# Machine-learning estimates for real and hypothetical materials

[ML-DFT-r2SCAN] RaB2O4 (space group Pnnm), temperature: 300: mean lattice thermal conductivity with one isotope of each element at 300 K by the Boltzmann equation in r2SCAN = 3.0 W/(m K)
[ML-DFT-r2SCAN] V4Ni5Te8Pt (space group R-3m), (10-14) face: work function = 4.7 eV